In2S3ScTe3Y in P-1; ML-r2SCAN+rVV10; static permittivity 15
Y8SiO14 in Pmc21; ML-r2SCAN; static permittivity 16
Ba4GaO8Sb in Cmmm; ML-r2SCAN; static permittivity 18
NaNbO3 in C2/c; ML-HSE06; static permittivity 9
Ba3AlP3 in Pnma; ML-r2SCANh; static permittivity 18
AgZnAlTe3 in Cm; ML-r2SCAN; static permittivity 10
Mo2O12Y5 in C2; ML-r2SCAN+U and HSE06; static permittivity 16
LiWAsO4 in Pnma; ML-r2SCAN+U and HSE06; static permittivity 16
Ge5Si3 in C2; ML-HSE06+D3; static permittivity 14
BaO8Rb6Zn4 in P-1; ML-r2SCAN; static permittivity 12
Be8O4S3Se in P2; ML-r2SCAN; static permittivity 8
Cr4Fe3O24P6 in P-1; ML-r2SCAN+U and HSE06; static permittivity 8